Values estimated by a neural network.

| formula | theory | remark | result |
|---|---|---|---|
| Ga₀.₆₈₇₅In₀.₃₁₂₅Sb/Ga₀.₄₃₇₅Al₀.₅₆₂₅Sb on GaSb(001) | ML-HSE06+SOC | this method failed a lab check | VBO (In₀.₃₁₂₅Ga₀.₆₈₇₅Sb relative to Al₀.₅₆₂₅Ga₀.₄₃₇₅Sb) 0.36 eV |
| ZnS₀.₃₇₅Se₀.₃₁₂₅Te₀.₃₁₂₅/magnesium sulfide on AlP₀.₇₅Sb₀.₂₅(001) | ML-HSE06+SOC | this method failed a lab check | VBO (ZnS₀.₃₇₅Se₀.₃₁₂₅Te₀.₃₁₂₅ relative to MgS) 2.05 eV |
| aluminum antimonide/Ga₀.₉₃₇₅Al₀.₀₆₂₅Sb on In₀.₅₅Ga₀.₄₅As(001) | ML-HSE06+SOC | this method failed a lab check | VBO (AlSb relative to Al₀.₀₆₂₅Ga₀.₉₃₇₅Sb) -0.43 eV |
| Ga₀.₇₅In₀.₂₅As/germanium on GaSb(001) | ML-HSE06+SOC | this method failed a lab check | VBO (In₀.₂₅Ga₀.₇₅As relative to Ge) -0.48 eV |